Machine-learning estimates, not calculations

ML-predicted HSE06 gives substitutional Sc on the C site in the first coordination shell of Zn on the Si sublattice in 3C-SiC a charge-neutral pair binding energy of 3.4 eV.
ML-estimated HSE06 predicts that a complex of substitutional lanthanum on the zinc sublattice and a Re_Zn substitution in wurtzite ZnO has a binding energy (positive if they attract) (Fermi level at the valence band's top) of -1.24 eV.
estimated HSE06 gives a copper atom at an interstitial site beside arsenic substituting for silicon in silicon (remark: shallow levels aren't counted) a ε(+2/+1) above the valence band maximum of 0.57 eV.
ML-predicted HSE06 gives Y occupying one Hf site with substitutional Fe on the Hf site as its nearest neighbour in ferroelectric orthorhombic HfO2 a binding energy (positive if they attract) (Fe_Hf(+1) + Y_Hf(-1) → Fe_Hf–Y_Hf(0)) of 0.33 eV.
ML-predicted HSE06 predicts that a single Zr vacancy directly beside substitutional Sr on the Zr site in baddeleyite (ZrO2) (remark: shallow levels aren't counted) has a transition level above valence band (-2/-4) of 2.2 eV.
ML-HSE06 predicts that Li in place of one B atom paired with a Cu atom at an interstitial site in bulk hexagonal BN has a pair binding energy (Li_B(-2) + Cu_i(+1) → Li_B–Cu_i(-1)) of 3.75 eV.
ML-predicted HSE06 gives the Ni interstitial as a nearest neighbour of Cl at a site normally held by N in α-GaN (remark: shallow levels aren't counted) a +2/0 ionization level above the VBM of 2.93 eV.
surrogate HSE06 predicts that C on O's site next to Lu on Ga's site in beta-Ga2O3 [C2/m] has an energy gain upon C_O(+3) + Lu_Ga(0) → C_O–Lu_Ga(+3) of -0.07 eV.
ML-predicted HSE06 predicts that an extra Cr atom between lattice sites next to the Ni interstitial in bulk 2H-MoS2 has a defect-pair binding energy for Cr_i(+1) + Ni_i(+1) → Cr_i–Ni_i(+2) of 0.08 eV.
ML-HSE06 gives the In_Hf-V_Zr pair in HfZrO4 [Pc] (an ordered alloy) a binding energy for In_Hf(-1) + v_Zr(-1) → In_Hf–v_Zr(-2) of 0.16 eV.
ML-HSE06 gives a Li_i interstitial beside a nitrogen vacancy in β-Si3N4 [P63/m] a binding energy with the Fermi level at the conduction band's bottom of 1.71 eV.
ML-estimated HSE06 predicts that the As_In-Cl_i pair in zinc-blende InP (remark: shallow levels aren't counted) has a position of the +1/-1 level above the VBM of 1.06 eV.
ML-HSE06 gives the nearest-neighbour configuration of C substituting for O and a single Ga atom replacing Ge in rutile GeO2 (remark: shallow levels aren't counted) a transition level above valence band (-2/-3) of 3.63 eV.
ML-predicted HSE06 predicts that interstitial N immediately neighbouring Al occupying one Ge site in diamond-cubic Ge has an equilibrium binding energy at mid-gap of 0.95 eV.
surrogate HSE06 predicts that a Fe_Al substitution next to Ta in place of one Al atom in wurtzite AlN (remark: shallow levels aren't counted) has a +2/+1 level, VBM-referenced of 2 eV.
ML-r2SCAN gives mobile interstitial Fe carrying total charge +2 in bixbyite Sc2O3 a migration barrier of 1.43 eV.